formula & space group & case & theory & remark & result \\
\hline
H-terminated diamond(110) covered by YIn3 & - & - & ML-r²SCAN with HSE06 band edges & this method failed a lab check & φBn 4.80 eV \\
LiCuO & I4/mmm & chlorine atom occupying an oxygen lattice site & ML-DD-RSH-CAM & further charges may be stable & (0/1-) defect level above the top of the valence band 2.45 eV \\
(0001) CuRh3O6 surface & P63/m & - & ML-r2SCAN meta-GGA & - & E_ads of CO (r2SCAN) -1.43 eV \\
GaGeTe glass (atomic ratio Ga:Ge:Te = 20:14:66) & - & - & ML-r2SCAN meta-GGA & a learned potential made the glass & static k value 21.5 \\
Ti3O(10-11) [P-31c]/indium nitride (10-10) [P63mc] interface & - & - & ML-r²SCAN+rVV10 with HSE06 band edges & this method failed a lab check & φBn -0.90 eV \\
Rb3AlSe3 & C2/m & - & ML-r²SCAN+rVV10 & - & B0 19.1 GPa \\
lithium fluoride (100) [Fm-3m] on a SrN6(001) [Fddd] substrate & - & - & ML-r²SCAN+rVV10 with HSE06 band edges & - & valence band discontinuity ΔEv (positive if higher in LiF) -2.35 eV \\
AgZn2GaS4 & I-42m & antisite gallium on the zinc sublattice & ML-HSE06 hybrid DFT & further charges may be stable & (1+/0) defect level above the top of the valence band 2.67 eV \\
Ba2Ti3O8 & Pmmn & - & ML-r²SCAN+U and HSE06 & - & high-frequency dielectric constant ε∞ 4.40 \\
TbHf2CoNiGe3 & I41md & - & ML-r2SCAN meta-GGA & - & B0 135 GPa \\
gallium nitride (000-1) covered by ScFe2 & - & - & ML-r²SCAN with HSE06 band edges & this method failed a lab check & φBn 0.28 eV \\
CoBa8 & I4/mmm & - & ML-r2SCAN meta-GGA & - & estimated E_gap 0.00 eV \\